crystal  symmetry  method  remark  result
Tl2PdO3  #36  ML-r2SCAN  -  bulk modulus 30.6 GPa
MgCr3Se4  #221  ML-r2SCAN  -  bulk modulus 79 GPa
solid solution of boron in nickel at a temperature of 900 K  -  ML-r2SCAN  -  free energy of segregation to grain boundaries -1.58 eV
SrMgSn2  #62  ML-r2SCAN  -  estimated band gap 0.00 eV
V6Ni9Bi6O35  #12  ML-r2SCAN+U  -  bulk modulus 109 GPa
amorphous SiO2/HfO2 with an oxide layer of 75% Ra and 25% Sc  -  ML-r2SCAN  a learned potential made the glass; this method failed a lab check; the HfO2 is largely crystalline  threshold shift -0.915 V
SmMoN2  #166  ML-r2SCAN  -  bulk modulus 229 GPa
Mg3PtO2(AlO3)2  #12  ML-r2SCAN  without LO-TO splitting  top optical phonon 791 cm⁻¹